Estimates, from a fitted model

For each compound: ML-estimated thermal conductivity [W/(m K)]; ML-estimated bulk modulus B [gigapascals]
B₀.₄Al₁.₆O₃, 6.2 169
Ta₄BaO₁₁ (P6₃22), 2.71 168
Tl₃SbO₃, 0.82 23.9
Nd₃S₂NO, 2.15 78
Ca₀.₀₆Ba₀.₉₄S, 2.96 47.5
SmSr₄B₃O₁₀, 1.43 83
Ag₁.₆Na₆.₄SiS₆ (Pna2₁), 0.77 30.2
LaSiAu, 5.9 94